Approximate values from a learned model for known or invented materials:

We ran ML-DFT-r2SCAN on VRe4Ge4 [P-3] and found that its intrinsic resistivity at 300 K is 145 uOhm cm.
We ran ML-DFT-HSE06 on tetragonal SrZnSi₁₉C₄N₁₂ [P4̄] and found that its estimated band gap Eg is 1.5 eV.
We ran ML-r2SCAN+rVV10 on trigonal Fr₂K₂RbLi₄Sc₃Cl₁₈ [P3] and found that its estimated band gap Eg is 4.3 eV.
When triclinic BaSr₄ScTaBe₉O₁₈ [P1̄] is calculated with ML-DFT-r2SCAN, the bulk modulus is 119 GPa.